Approximate values: calculated results with some random noise added.

In the approximate r2SCAN+rVV10 with HSE06 band edges description of a vertical HfSSe/Sb<sub>2</sub>Te<sub>3</sub> heterostructure of monolayers (remark: this method failed a lab check: barrier for holes), the VBM of Sb<sub>2</sub>Te<sub>3</sub> relative to HfSSe is about 1.59 eV.
System: TiNBr on ZrNBr (remark: this method failed a lab check: barrier for holes); functional: approximate r2SCAN+rVV10 with HSE06 band edges; VBM of ZrNBr relative to TiNBr: about 0.00 eV.
For a vertical MoSTe/GaSe heterostructure of monolayers (remark: this method failed a lab check: barrier for holes), the approximate r2SCAN+rVV10 with HSE06 band edges VBM of GaSe relative to MoSTe is about -1.48 eV.
For a system consisting of a vertical LaOI/MoTe<sub>2</sub> heterostructure of monolayers (remark: this method failed a lab check: barrier for holes), the approximate r2SCAN+rVV10 with HSE06 band edges VBM of MoTe<sub>2</sub> relative to LaOI is 1.67 eV.
For a vertical PtTeS/PtSeTe heterostructure of monolayers (remark: unreliable, as it has next to no gap; this method failed a lab check: barrier for holes), the approximate r2SCAN+rVV10 with HSE06 band edges VBM of PtSeTe relative to PtTeS is 1.76 eV.
Within approximate r2SCAN+rVV10 with HSE06 band edges, the VBM of Bi<sub>2</sub>Se<sub>3</sub> relative to MoSeS for MoSeS on Bi2Se3 (remark: this method failed a lab check: barrier for holes) comes to -0.07 eV.
Using approximate r2SCAN+rVV10 with HSE06 band edges, we find that the VBM of BiTeBr relative to BiBrTe for a vertical BiBrTe/BiTeBr heterostructure of monolayers (remark: this method failed a lab check: barrier for holes) is -1.0 eV.
According to approximate r2SCAN+rVV10 with HSE06 band edges, the VBM of Bi<sub>2</sub>Te<sub>2</sub>S relative to In<sub>2</sub>Se<sub>3</sub>-oct for a vertical In2Se3-oct/Bi<sub>2</sub>Te<sub>2</sub>S heterostructure of monolayers (remark: this method failed a lab check: barrier for holes) equals about 1.2 eV.
Turning to a vertical SnSe/MoS<sub>2</sub> heterostructure of monolayers (remark: this method failed a lab check: barrier for holes), the approximate r2SCAN+rVV10 with HSE06 band edges VBM of MoS<sub>2</sub> relative to SnSe amounts to about -1.7 eV.
